a-Ta0.69Ti0.24Hf0.07O2.345 by ML-r2SCAN+rVV10 (remark: a learned potential made the glass) → ΔE_f -3.13 eV per atom
amorphous Si62Mg38 oxide by ML-r2SCAN+rVV10 (remark: a learned potential made the glass) → ΔE_f -2.97 eV per atom
amorphous As6In6Ni4Se84 by ML-r2SCAN+rVV10 (remark: a learned potential made the glass) → ΔE_f -0.05 eV per atom
a-Ga10Se33Te57 by ML-r2SCAN+rVV10 (remark: a learned potential made the glass) → ΔE_f -0.05 eV per atom
amorphous Al57Zr23Ba20 oxide by ML-r2SCAN+rVV10 (remark: a learned potential made the glass) → ΔE_f -3.35 eV per atom
a-Si0.74P0.12Hf0.08B0.06O2.03 by ML-r2SCAN+rVV10 (remark: a learned potential made the glass) → ΔE_f -2.91 eV per atom
a-Si0.74B0.18Al0.08OxNy (N/(N+O) = 0.2) by ML-r2SCAN+rVV10 (remark: a learned potential made the glass) → ΔE_f -2.46 eV per atom
a-Ge0.56Ca0.37Si0.07OxNy (N/(N+O) = 0.17) by ML-r2SCAN+rVV10 (remark: a learned potential made the glass) → ΔE_f -2.11 eV per atom
a-Hf0.68Ba0.32O1.68 by ML-r2SCAN+rVV10 (remark: a learned potential made the glass) → ΔE_f -3.61 eV per atom
a-In0.81Sn0.13Ga0.06O1.565 by ML-r2SCAN+rVV10 (remark: a learned potential made the glass) → ΔE_f -1.79 eV per atom
a-Ga0.58Y0.29Si0.13O1.565 by ML-r2SCAN+rVV10 (remark: a learned potential made the glass) → ΔE_f -2.69 eV per atom
amorphous W42Mo58 by ML-r2SCAN (remark: a learned potential made the glass) → ΔE_f 0.39 eV per atom
a-Ti0.4Si0.24Nb0.22La0.14O2.04 by ML-r2SCAN+rVV10 (remark: a learned potential made the glass) → ΔE_f -3.19 eV per atom
a-La0.58Mg0.23P0.13Si0.06O1.545 by ML-r2SCAN+rVV10 (remark: a learned potential made the glass) → ΔE_f -3.42 eV per atom
a-B0.67Ba0.14Ge0.13P0.06O1.555 by ML-r2SCAN+rVV10 (remark: a learned potential made the glass) → ΔE_f -2.53 eV per atom
a-Ta0.84Al0.09Si0.07O2.375 by ML-r2SCAN+rVV10 (remark: a learned potential made the glass) → ΔE_f -3.03 eV per atom